Rough figures, taken from calculations and perturbed at random.

Based on approximate hybrid DFT (HSE06), the binding energy E_b (Ga_{Si}⁻ + H_{i}⁺ ⇌ (Ga_{Si}–H_{i})⁰, energy released on pairing) for Ga on Si's site next to interstitial H in α-quartz SiO2 (P3221) is estimated at about 1.70 eV.
The max. E_TS over solute jumps obtained with approximate DFT (r2SCAN) for diffusion of the Be_{Ga}-V_{Ga} complex in zinc blende gallium phosphide (F-43m, #216, q=-4) (remark: The guest and the vacancy have formal charges of one sign, so they may repel, and be kept together only by the definition) is about 2.5 eV.
The table lists the approximate DFT (r2SCAN) segregation energy from bulk In0.5Ga0.5P for substitutional Si on the Ga or In site at the In0.5Ga0.5P/GaAs(001) heterointerface (0.78 x 10^14 cm^-2) as about 0.06 eV.
The approximate hybrid DFT (HSE06) number for the migration barrier in all three dimensions of argon interstitial migration in zinc blende boron nitride (F-43m, #216, q=0) is about 1.54 eV.
